# Properties predicted by machine learning for real and hypothetical materials (not first-principles results)

We ran ML-r2SCAN+rVV10 with HSE06 band edges on a CaF2 (111) (Fm-3m)/BiInO3 (110) (Pna2_1) stack and found that its ΔE_v (CaF2 relative to BiInO3) is -3.36 eV. When Fd-3m Si(100) on P4/nmm SrHCl(001) is calculated with ML-r2SCAN+rVV10 with HSE06 band edges, the ΔE_v (Si relative to SrHCl) is 2.33 eV. When an AlF3 (10-14) (R-3c)/CuGaS2 (101) (I-42d) stack is calculated with ML-r2SCAN+rVV10 with HSE06 band edges, the ΔE_v (AlF3 relative to CuGaS2) is -6.52 eV. When a ZnGeAs2 (101) (I-42d)/FeAs2 (010) (Pnnm) stack is calculated with ML-r2SCAN+rVV10 with HSE06 band edges, the ΔE_v (ZnGeAs2 relative to FeAs2) is 0.58 eV. When a Bi2Se3 (0001) (R-3m)/GaAs (110) (F-43m) stack is calculated with ML-r2SCAN+rVV10 with HSE06 band edges, the ΔE_v (Bi2Se3 relative to GaAs) is -0.72 eV. We ran ML-r2SCAN+rVV10 with HSE06 band edges on a GeTe (11-20) (R3m)/MnO2 (100) (P4_2/mnm) stack and found that its ΔE_v (GeTe relative to MnO2) is 1.61 eV. We ran ML-r2SCAN+rVV10 with HSE06 band edges on P21/c PrCuS2(001) on P42/mnm TiO2(110) (remark: 4f levels left out) and found that its ΔE_v (PrCuS2 relative to TiO2) is 2.47 eV. We ran ML-r2SCAN+rVV10 with HSE06 band edges on a NaBr (110) (Fm-3m)/LaOBr (001) (P4/nmm) stack and found that its ΔE_v (NaBr relative to LaOBr) is 0.58 eV.